Estimated by a model fitted to DFT

Formula, Space group, System, Theory, Result
zinc-blende GaAs, F-43m, first-neighbour pair formed by the Si-on-Ga substitution and the Ni interstitial, ML-predicted HSE06, binding energy with pair and constituents neutral 0.1 eV
ceria (CeO2), -, copper atom occupying a cerium site next to indium in place of one cerium atom, ML-predicted HSE06, association energy for Cu_Ce(-1) + In_Ce(-1) → Cu_Ce–In_Ce(-2) 0.47 eV
MgO, Fm-3m, Ag_Mg-Mn_i pair, ML-estimated HSE06, association energy for Ag_Mg(0) + Mn_i(+4) → Ag_Mg–Mn_i(+4) 0.46 eV
argutite (GeO2), -, 1NN complex of one Mg atom in place of a host Ge atom with an interstitial K atom, ML-HSE06, binding energy of the complex formed via Mg_Ge(0) + K_i(+1) → Mg_Ge–K_i(+1) 0.67 eV